Surrogate-model predictions

crystal	space group	system	functional	remark	result
polar orthorhombic HfO2	-	Ca_Hf-Fe_Hf complex	ML-HSE06	-	complex binding energy, Ca_Hf(-2) + Fe_Hf(-1) → Ca_Hf–Fe_Hf(-3) -0.17 eV
4H-SiC	P63mc	In on Si's site next to Sn on C's site	ML-predicted HSE06	-	pair binding energy at total charge +1 1.13 eV
beta-Ga2O3	C2/m	substitutional Be on the Ga site next to substitutional Na on the Ga site	estimated HSE06	shallow levels aren't counted	0/-1 ionization level above the VBM 1.2 eV
monoclinic ZrO2	-	extra N atom between lattice sites next to an interstitial F atom	ML-HSE06	-	binding energy (attraction positive) for F_i(-1) + N_i(-1) → F_i–N_i(-2) 0.21 eV
GaN	-	interstitial S atom carrying total charge +2, wurtzite	ML-predicted r2SCAN	-	kinetic barrier to long-range diffusion 1.29 eV